# Predictions of a model fitted to DFT (not simulated directly)

Compound	Symmetry	Case	Theory	Result
Rb4ZnGe2F10	I-4	(312) surface	ML-DFT-r2SCAN	ionization energy 5.5 eV
solid solution of iodine in copper at a temperature of 400 K	-	-	ML-DFT-r2SCAN	Gibbs energy of GB segregation -1.3 eV